{"compound": "Cu3FeSe4", "space_group": "No. 215", "method": "ML-r2SCAN", "maximum phonon gap [cm⁻¹]": 30}
{"compound": "AsB2O4F", "space_group": "No. 145", "method": "ML-r2SCAN", "maximum phonon gap [cm⁻¹]": 66}
{"compound": "Y6In2C", "space_group": "No. 225", "method": "ML-r2SCAN", "maximum phonon gap [cm⁻¹]": 178}
{"compound": "Mg4VCo3Ag", "space_group": "No. 81", "method": "ML-r2SCAN", "maximum phonon gap [cm⁻¹]": 13}
{"compound": "Ba2Np2Zn2AgBiF20", "space_group": "No. 97", "method": "ML-r2SCAN", "maximum phonon gap [cm⁻¹]": 18}
{"compound": "Ti7In2Fe", "space_group": "P-421m", "method": "ML-r2SCAN", "maximum phonon gap [cm⁻¹]": 3}
{"compound": "Zr6O", "space_group": "P-31m", "method": "ML-r2SCAN", "maximum phonon gap [cm⁻¹]": 148}
{"compound": "K2CuO2", "space_group": "Immm", "method": "ML-r2SCAN+U", "maximum phonon gap [cm⁻¹]": 51}
{"compound": "K2AgF4", "space_group": "P21/c", "method": "ML-r2SCAN", "maximum phonon gap [cm⁻¹]": 30}
{"compound": "LaY7Bi8O24", "space_group": "P2221", "method": "ML-r2SCAN+U", "maximum phonon gap [cm⁻¹]": 12}
{"compound": "BaGe(PO4)2", "space_group": "No. 12", "method": "ML-r2SCAN", "maximum phonon gap [cm⁻¹]": 225}
{"compound": "Sc3MnNbNi3O12", "space_group": "R-3", "method": "ML-r2SCAN+U", "maximum phonon gap [cm⁻¹]": 23}
{"compound": "Ba2CuGe2Se7", "space_group": "No. 113", "method": "ML-r2SCAN", "maximum phonon gap [cm⁻¹]": 37}
{"compound": "Mg2HfSe4", "space_group": "No. 65", "method": "ML-r2SCAN+rVV10", "maximum phonon gap [cm⁻¹]": 0}
{"compound": "CaAl2SiS6", "space_group": "No. 8", "method": "ML-r2SCAN", "maximum phonon gap [cm⁻¹]": 45}
{"compound": "Cr12C3N", "space_group": "No. 15", "method": "ML-r2SCAN", "maximum phonon gap [cm⁻¹]": 115}
{"compound": "Ra3CdPtO6", "space_group": "No. 41", "method": "ML-r2SCAN", "maximum phonon gap [cm⁻¹]": 32}
{"compound": "K2Si2O5", "space_group": "No. 9", "method": "ML-r2SCAN", "maximum phonon gap [cm⁻¹]": 100}
{"compound": "Zr2HgN", "space_group": "No. 99", "method": "ML-r2SCAN", "maximum phonon gap [cm⁻¹]": 168}
{"compound": "LiSc(SeS4)2", "space_group": "No. 12", "method": "ML-r2SCAN", "maximum phonon gap [cm⁻¹]": 31}
{"compound": "Sr3GeS4", "space_group": "Pm", "method": "ML-r2SCAN+rVV10", "maximum phonon gap [cm⁻¹]": 10}
{"compound": "AgPt(SO4)2", "space_group": "No. 12", "method": "ML-r2SCAN", "maximum phonon gap [cm⁻¹]": 237}
{"compound": "BaCdH4", "space_group": "No. 62", "method": "ML-r2SCAN", "maximum phonon gap [cm⁻¹]": 584}
{"compound": "Tl3BaAg7S6", "space_group": "No. 12", "method": "ML-r2SCAN", "maximum phonon gap [cm⁻¹]": 24}
{"compound": "Zn3Ga", "space_group": "Pm-3m", "method": "ML-r2SCAN", "maximum phonon gap [cm⁻¹]": 0}
{"compound": "La4NiTi2N7", "space_group": "No. 131", "method": "ML-r2SCAN", "maximum phonon gap [cm⁻¹]": 21}
{"compound": "BaAu2O4", "space_group": "No. 88", "method": "ML-r2SCAN", "maximum phonon gap [cm⁻¹]": 117}
{"compound": "YCuO2", "space_group": "No. 11", "method": "ML-r2SCAN", "maximum phonon gap [cm⁻¹]": 48}
{"compound": "Ti10SiPb6W3", "space_group": "No. 1", "method": "ML-r2SCAN", "maximum phonon gap [cm⁻¹]": 23}
{"compound": "ZrSiS", "space_group": "No. 129", "method": "ML-r2SCAN", "maximum phonon gap [cm⁻¹]": 7}
{"compound": "CuIr4GeS8", "space_group": "Ibam", "method": "ML-r2SCAN", "maximum phonon gap [cm⁻¹]": 25}
{"compound": "Sn2H3HfPO3Br2", "space_group": "No. 2", "method": "ML-r2SCAN+rVV10", "maximum phonon gap [cm⁻¹]": 1785}